Estimated by a model fitted to DFT

{"formula": "Pn-3m SiC2N4(110) on Cmcm Sr2Ta2O7(010)", "xc": "ML-r²SCAN+rVV10", "interfacial work of separation [J/m2]": 0.33}
{"formula": "Pnma IrGe(001) on P6_3/mmc Ru(10-10)", "xc": "ML-r²SCAN+rVV10", "interfacial work of separation [J/m2]": 4.07}
{"formula": "C2/m NbAs2(20-1) on I-42d MgSiAs2(110)", "xc": "ML-r²SCAN+rVV10", "remark": "this method failed a lab check: work of separation", "interfacial work of separation [J/m2]": 1.26}
{"formula": "Pnma SrCO3(001) on F-43m BeTe(110)", "xc": "ML-r²SCAN+rVV10", "interfacial work of separation [J/m2]": 0.33}
{"formula": "Fm-3m Pt(110) on Aem2 Bi2TeO5(100)", "xc": "ML-r²SCAN+rVV10", "remark": "this method failed a lab check: work of separation", "interfacial work of separation [J/m2]": 1.25}
{"formula": "I4/mcm Mo5Ge3(110) on P6/mmm BaAg5(0001)", "xc": "ML-r²SCAN+rVV10", "interfacial work of separation [J/m2]": 2.18}
{"formula": "Cmcm ZrSi(111) on I4_1/amd HfSiO4(110)", "xc": "ML-r²SCAN+rVV10", "remark": "this method failed a lab check: work of separation", "interfacial work of separation [J/m2]": 0.96}
{"formula": "Pm-3m TbMg(100) on C2/m CuAl(001)", "xc": "ML-r²SCAN+rVV10", "interfacial work of separation [J/m2]": 2.98}
{"formula": "Fd-3m HfMo2(100) on Fm-3m CaO(100)", "xc": "ML-r²SCAN+rVV10", "remark": "this method failed a lab check: work of separation", "interfacial work of separation [J/m2]": 1.49}
{"formula": "Pm-3n Mo3Ga(100) on Im-3m Nb(100)", "xc": "ML-r²SCAN+rVV10", "interfacial work of separation [J/m2]": 4.71}
{"formula": "I4/mcm Zr2Ni(110) on Fd-3m LaRh2(111)", "xc": "ML-r²SCAN+rVV10", "interfacial work of separation [J/m2]": 4.02}
{"formula": "P6_3/mmc Mg(0001) on Fm-3m ThGe(100)", "xc": "ML-r²SCAN+rVV10", "interfacial work of separation [J/m2]": 1.35}
{"formula": "Immm Nb3B4(101) on P2/c ScTaO4(110)", "xc": "ML-r²SCAN+rVV10", "remark": "this method failed a lab check: work of separation", "interfacial work of separation [J/m2]": 1.83}
{"formula": "P6/mmm LaCu2(0001) on Pnma InSbS3(001)", "xc": "ML-r²SCAN+rVV10", "remark": "this method failed a lab check: work of separation", "interfacial work of separation [J/m2]": 2.26}